Output of a DFT surrogate for known or invented materials

CsNa2Sb in Fm-3m was studied in ML-r²SCAN+rVV10 shifted to the HSE06 gap, where its predicted excess of the optical onset over the energy gap equals 0.117 eV.